Output of a DFT surrogate for known or invented materials:

Task: estimate the ML-r2SCAN+rVV10 result for amorphous Ga82Ge18 oxide (remark: a learned potential made the glass).
Answer: per-atom formation energy -1.94 eV/atom

Task: estimate the ML-r2SCAN result for Ge1 In2 Sc1 W1 (space group P6₃/mmc).
Answer: bulk modulus B0 100 GPa

Q: What does ML-r2SCAN give for Ta3V3CrCoB13 (space group Cmcm)?
A: The modulus of rigidity is 231 GPa.

Task: estimate the ML-HSE06 result for the (111̄) surface of Al2 Ba3 Te6 (space group C2/c) (from the bulk band edges).
Answer: ionization energy 4.95 eV

Q: What does ML-r2SCAN give for the (10-17) surface of NaIn2O (space group R-3m)?
A: The vacuum work function is 3.22 eV.

Task: estimate the ML-r2SCAN result for Ni7 Ti5 (space group P1̄).
Answer: plasma energy 2.27 eV

Task: estimate the ML-r2SCAN result for Al1 C2 Mg4 (space group Cmcm).
Answer: intrinsic resistivity at 300 K 19.4 μΩ·cm

Q: What does ML-r2SCAN+rVV10 give for amorphous Si84B13Al3 oxide (remark: a learned potential made the glass)?
A: The per-atom formation energy is -2.92 eV/atom.

Task: estimate the ML-r2SCAN result for Ag1 Al1 Mg2 S4 (space group I4̄2m).
Answer: average lattice thermal conductivity κL at 300 K without isotope scattering (Boltzmann transport equation, r2SCAN) 3.7 W m-1 K-1

Q: What does ML-r2SCAN+rVV10 with HSE06 band edges give for rhombohedral CuInO₂(011̄2) with a cubic ZrN(100) overlayer (remark: this method failed a lab check)?
A: The n-SBH is 0.04 eV.

Q: What does ML-r2SCAN+rVV10 give for Al3 Lu1 Te6 (space group P3̄1c)?
A: The predicted energy gap is 1.94 eV.

Task: estimate the ML-r2SCAN+rVV10 result for the (101) surface of Au2 Ga7 In1 (space group I4/mmm).
Answer: vacuum work function 4.29 eV

Task: estimate the ML-HSE06 result for KCu(CO3)(OH) (space group Pc).
Answer: optical permittivity ε_opt 2.70

Q: What does ML-r2SCAN give for amorphous Si₀.₅₅Ca₀.₂₃B₀.₂₂O₁.₆₆ (remark: a learned potential made the glass)?
A: The static relative permittivity is 5.89.

Task: estimate the ML-HSE06 result for F5 Ni1 Rh1 (space group P2₁/c).
Answer: predicted energy gap 3.41 eV

Q: What does ML-r2SCAN give for the (101̄0) surface of Fe1 Pt1 (space group P6/mmm)?
A: The vacuum work function is 4.88 eV.

Q: What does ML-r2SCAN give for a neutral Cu vacancy in TaCuPt2 (space group Pmmn) (Cu-rich)?
A: The E_f is 1.14 eV.

Task: estimate the ML-HSE06+SOC result for the junction between GaAs and Sn₀.₀₆₂₅Ge₀.₉₃₇₅ grown on GaAs(001) (remark: this method failed a lab check).
Answer: CBO (Ge₀.₉₃₇₅Sn₀.₀₆₂₅ relative to GaAs) -0.07 eV

Q: What does an ML model of a dielectric-dependent hybrid+SOC give for the junction between Na₀.₅K₀.₅SbO₃ and YAlO₃ grown on CaZr₀.₇₅Ti₀.₂₅O₃(001) (remark: this method failed a lab check)?
A: The VBO (K₀.₅Na₀.₅SbO₃ relative to YAlO₃) is -0.44 eV.

Task: estimate the ML-r2SCAN+rVV10 on a learned potential's paths result for Se migration by the vacancy mechanism in VSe2 (space group R3m) (path: the easiest).
Answer: migration energy barrier 1.25 eV

Q: What does ML-r2SCAN+U and HSE06 give for double perovskite La₂MgPtO₆?
A: The static εr is 17.7.

Q: What does ML-r2SCAN give for Ca1 O12 Pb3 Zr4 (space group P1)?
A: The high-frequency dielectric constant ε∞ (r2SCAN) is 5.26.

Q: What does ML-HSE06 give for K3SiF7 (space group P4/mbm)?
A: The predicted energy gap is 8.52 eV.

Q: What does ML-r2SCAN give for the (011) surface of Co1 Mn1 Nb1 (space group Cmcm)?
A: The vacuum work function is 4.06 eV.

Q: What does ML-r2SCAN+rVV10 give for the (010) surface of Br11 Ca2 Cd1 P1 (space group P1)?
A: The ionization energy is 7.07 eV.

Q: What does ML-r2SCAN+rVV10 with HSE06 band edges give for trigonal Mg₄Nb₂O₉(0001)/rhombohedral Ga₂O₃(011̄2), coincidence cell 2?
A: The VBO (Mg₄Nb₂O₉ relative to Ga₂O₃) is -0.28 eV.

Q: What does ML-HSE06+SOC give for the junction between Cd₀.₅₆₂₅Zn₀.₄₃₇₅Se and Mg₀.₄₃₇₅Cd₀.₅₆₂₅S grown on GaAs₀.₆₈₇₅P₀.₃₁₂₅(001) (remark: this method failed a lab check)?
A: The CBO (Cd₀.₅₆₂₅Mg₀.₄₃₇₅S relative to Zn₀.₄₃₇₅Cd₀.₅₆₂₅Se) is 0.26 eV.

Task: estimate the ML-r2SCAN result for BaLu2O4 (space group Cmcm).
Answer: mh* 2.76 mₑ

Task: estimate the ML-r2SCAN result for crystalline Ni3Ir on amorphous Al2O3 with 2 O/nm² between them (remark: a learned potential made the glass).
Answer: rigid work of separation 1.58 J/m2

Q: What does ML-r2SCAN with HSE06 band edges give for LaSi on AlN(0001) (remark: this method failed a lab check)?
A: The n-SBH is 1.98 eV.

Task: estimate the ML-r2SCAN with HSE06 band edges result for a S-on-Sc antisite defect (SSc) in magnesium scandium sulfide (space group Cmcm) (remark: further charges may be stable).
Answer: (0/-) acceptor level above the valence band 1.05 eV

Q: What does ML-r2SCAN give for Bi₃Cd on a ZrO₂ substrate (remark: a learned potential made the glass)?
A: The rigid work of separation is 0.31 J/m2.